Sc (space group P63/mmc), dilute Cu solute; ML-r2SCAN; heat of solution from its element: 0.23 eV
Rh in the Mo matrix (T = 550 K); ML-r2SCAN; free energy of segregation to grain boundaries: -1.26 eV
Fd-3m MgAl2O4(100) on P4/nmm LaSF(001); ML-r2SCAN+rVV10 (remark: this method failed a lab check); work of separation: 1.96 J/m²
amorphous Hf<sub>18</sub>Te<sub>31</sub>Se<sub>51</sub>; ML-r2SCAN (remark: a learned potential made the glass); static dielectric constant: 20.7
monoclinic barium germanate (BaGeO<sub>3</sub>) (space group No. 15), Al dopant on a Ge site, defect formation energy minimized over growth conditions; ML-r2SCAN with HSE06 band edges (remark: further charges may be stable); formation energy with Fermi level in mid gap: 0.61 eV
Pb(111)/LiF(001) interface; ML-r2SCAN+rVV10 with HSE06 band edges; electron barrier: 6.00 eV
amorphous (ZrO<sub>2</sub>)<sub>0.84</sub>(BaO)<sub>0.16</sub>; ML-r2SCAN+rVV10 (remark: a learned potential made the glass); Young's modulus: 110 GPa
WB<sub>2</sub>/AlGaN<sub>2</sub>(000-1) interface; ML-r2SCAN with HSE06 band edges (remark: this method failed a lab check); electron barrier: 0.89 eV
orthorhombic CaNb<sub>2</sub>PbO<sub>7</sub> (110) surface (space group No. 30); an ML model of the study of adsorption in HSE06 (starting from r2SCAN's structures); adsorption energy of NH3 by HSE06: -1.02 eV
tetragonal CaSc<sub>4</sub>Mn<sub>3</sub>Al<sub>4</sub> (001) surface (space group No. 111); an ML model of the study of adsorption in HSE06 (starting from r2SCAN's structures); adsorption energy of H by HSE06: -0.61 eV
orthorhombic NaRh<sub>5</sub>P<sub>3</sub> (space group No. 25); ML-r2SCAN; predicted band gap: 0.00 eV
rhombohedral Sr<sub>2</sub>Ta<sub>3</sub>Ga<sub>2</sub>GePt<sub>2</sub> (space group No. 160); ML-r2SCAN; plasma frequency: 2.36 eV